ML-r2SCAN meta-GGA gives ScCs3S3 (#12) (temperature: 300) a directionally averaged lattice thermal conductivity κl at 300 K for a monoisotopic composition (Peierls–Boltzmann equation, r2SCAN) of 0.47 W/m·K.
ML-r2SCAN meta-GGA predicts that Sn6V6Gd (#191) has a plasma energy of 2.28 eV.
ML-r2SCAN meta-GGA predicts that Co and Ta on each other's sites in TaCoP (Pnma) (charge: 0) has an E_f (close antisite pair) of 2.61 eV.
ML-r2SCAN meta-GGA predicts that ScCuBaSe3 (#63) has an electron effective mass m* of 0.69 m0.
ML-r²SCAN+U predicts that SiZnO2(O2) (P-1) (at 300 K) has a lattice thermal conductivity κl in the absence of isotopic disorder of 5.2 W/m·K.
ML-r2SCAN meta-GGA gives amorphous SiO2/HfO2 with an oxide layer of 75% Pr and 25% Nb (remark: a learned potential made the glass; this method failed a lab check; the HfO2 is largely crystalline) a Vth change of -0.463 V.
ML-r2SCAN meta-GGA predicts that GaTcSi (#139) has an E_form of -0.37 eV atom⁻¹.
ML-r2SCAN meta-GGA gives MgLaO3 (#167) an E_form of -3.03 eV atom⁻¹.
ML-r²SCAN+rVV10 with HSE06 band edges predicts that scheelite-structured HfGeO4(001) with a Zn(0001) overlayer has an n-type barrier height of 1.32 eV.
ML-r²SCAN+rVV10 predicts that CeRbLiF6 (#163) has a hole effective mass mh* of 20.3 m0.
ML-r²SCAN with HSE06 band edges predicts that a phosphorus-on-beryllium antisite in BeGeAsP (#57) (in the growth limit that most favours this defect) (remark: further charges may be stable) has a formation energy with the Fermi level at midgap of 2.12 eV.
ML-r2SCAN meta-GGA predicts that Cd5Ag (#8) has a ρ(300 K) of 6.1 μΩ·cm.
ML-r²SCAN with HSE06 band edges predicts that Er3Si5 on AlN(0001) (remark: this method failed a lab check; 4f levels left out) has an n-type barrier height of 2.59 eV.
ML-r²SCAN+rVV10 gives a-In–Ge–Sb–S (14 at.% In, 61 at.% Ge, 20 at.% Sb and 5 at.% S) (remark: a learned potential made the glass) a formation energy E_f of 0.08 eV atom⁻¹.
ML-r²SCAN+U predicts that Sn3MnCa4O12 (#229) (remark: without LO-TO splitting) has a top zone-centre optical mode of 780 cm⁻¹.
ML-r²SCAN+U gives Al2Mg2O7 (#2) a hole effective mass mh* of 6.2 m0.